Surrogate-model predictions

estimated r2SCAN+rVV10 run on Pnma SrSnO3(001) covered by I-42m Cu2ZnGeSe4(001) finished: work per unit area to separate the interface into two free surfaces = 0.79 J m-2
estimated r2SCAN+rVV10 run on Cmcm InI(001) covered by P63mc AlN(10-10) finished: work per unit area to separate the interface into two free surfaces = 0.85 J m-2
estimated r2SCAN+rVV10 run on Fd-3m Ti2C(100) covered by Pm-3m YPt3(100) finished: work per unit area to separate the interface into two free surfaces = 4.13 J m-2
estimated r2SCAN+rVV10 run on Fm-3m TiN(100) on Pm-3n Cr3Si(100) finished: work per unit area to separate the interface into two free surfaces = 2.62 J m-2
estimated r2SCAN+rVV10 run on Pm-3n Nb3Ge(111) covered by Fm-3m Ni(100) finished: work per unit area to separate the interface into two free surfaces = 3.82 J m-2
estimated r2SCAN+rVV10 run on Pnma MoGe2(100) on P63mc InN(10-10) (remark: this method failed a lab check: work of separation) finished: work per unit area to separate the interface into two free surfaces = 1.97 J m-2
estimated r2SCAN+rVV10 run on Cmcm SrSn(001) on Fm-3m ScS(100) finished: work per unit area to separate the interface into two free surfaces = 0.69 J m-2
estimated r2SCAN+rVV10 run on P63mc AlN(11-20) covered by P6222 NbGe2(10-11) (remark: this method failed a lab check: work of separation) finished: work per unit area to separate the interface into two free surfaces = 1.87 J m-2
estimated r2SCAN+rVV10 run on Ima2 Ba2In2O5(100) covered by P6/mmm TiB2(10-12) (remark: this method failed a lab check: work of separation) finished: work per unit area to separate the interface into two free surfaces = 4.99 J m-2
estimated r2SCAN+rVV10 run on P3121 AlAsO4(01-12) on R-3c GaF3(01-12) finished: work per unit area to separate the interface into two free surfaces = 1.33 J m-2
estimated r2SCAN+rVV10 run on Pm-3m Ti3InN(100) on C2/m TaSb2(20-1) finished: work per unit area to separate the interface into two free surfaces = 2.2 J m-2
estimated r2SCAN+rVV10 run on Pmmn TaNi3(100) on P42/mnm IrO2(100) finished: work per unit area to separate the interface into two free surfaces = 3.98 J m-2